C6H18CaN2O7 [C2/c] | ML-r²SCAN+rVV10 | E_form -0.77 eV atom⁻¹
a-B2O3-Li2O-SiO2 (molar ratio 60:13.9:26.1) | ML-r²SCAN+rVV10 (remark: a learned potential made the glass) | Young's modulus 40.2 GPa
orthorhombic Cs2In5P5 [Pnma], O dopant on a P site (O(P)) | ML-DD-RSH-CAM (remark: further charges may be stable) | transition level ε(0/+) measured from the VBM 0.86 eV
Hf2Ga3 on Si(001), with segregated Mg | ML-r2SCAN | interface energy per unit area 0.93 J m⁻²